Predictions of a model fitted to DFT for materials that may not exist.

[ML-r²SCAN+rVV10 with HSE06 band edges] praseodymium aluminate (0001) [R-3c]/lanthanum oxide (110) [Ia-3] heterointerface (remark: 4f levels left out): Ev(PrAlO3) - Ev(La2O3) = -0.8 eV
[ML-r²SCAN+rVV10 with HSE06 band edges] gallium phosphide (100) [F-43m]/SrSi6N8(100) [Imm2] heterointerface: Ev(GaP) - Ev(SrSi6N8) = 1.5 eV
[ML-r²SCAN] Sc2In2N in R-3m, neutral In vacancy, In-rich: formation enthalpy = 1.4 eV
[ML-r²SCAN] potassium tetrafluoroaurate(III) in C2/c, at 300 K: isotopically pure lattice thermal conductivity = 1.0 W/m-K